Surrogate-model predictions

AlN, W_Al-Fe_Al associate
functional: ML-HSE06 hybrid DFT
binding energy of the complex (neutral defects, isolated defects minus complex): 1.41 eV

monoclinic O2Zr, Ta_Zr-Sr_Zr associate
functional: estimated HSE06 hybrid DFT
binding energy of the complex (neutral defects, isolated defects minus complex): 3.42 eV